Estimated by a model fitted to DFT

{"compound": "3C-SiC", "system": "Zr_i migration, neutral charge state", "method": "surrogate r2SCAN", "migration barrier [eV]": 1.75}